ML-DFT-r2SCAN predicts that triclinic Nd3Y3Mg4Sc10O28 in P-1, triclinic has an E_coh with spin-orbit coupling of 6.77 eV/atom. ML-DFT-r2SCAN gives tetragonal HfPd4Zn2In in P4/mmm, tetragonal an E_coh with spin-orbit coupling of 4.07 eV/atom.